Output of a DFT surrogate for known or invented materials.

1. Ag4Al7 (C2/m): ML-r2SCAN shear modulus G 37.7 GPa
2. IrSi29N40 (P1, #1): ML-r2SCAN heat of formation -1.16 eV per atom
3. Al0.125Ga0.875Sb/In0.125Ga0.875Sb on InAs(001): ML-HSE06 + spin-orbit coupling (remark: this method failed a lab check) band offset VBM(first layer) − VBM(second layer) -0.11 eV
4. BaBi2Al2O7 (R32): ML-r2SCAN optical dielectric constant 3.36
5. BiScO3/CaTiO3 heterostructure (substrate: Y0.5Bi0.5ScO3(001)): an ML model of a dielectric-dependent hybrid + spin-orbit coupling (remark: this method failed a lab check) band offset CBM(second layer) − CBM(first layer) -0.54 eV
6. a-S0.62Si0.28Ag0.1: ML-r2SCAN with HSE06's shift (remark: a learned potential made the glass; this method failed a lab check) predicted optical band gap E_g from the Tauc plot 2.99 eV
7. Nb2Au12P7 (P-6, #174), Nb_Au + Au_Nb antisite pair, charge: 0: ML-r2SCAN formation energy of a close antisite pair 2.02 eV
8. Mn5Ga (Cmmm, #65): ML-r2SCAN (remark: without LO-TO splitting) highest optical phonon frequency at Γ 256 1/cm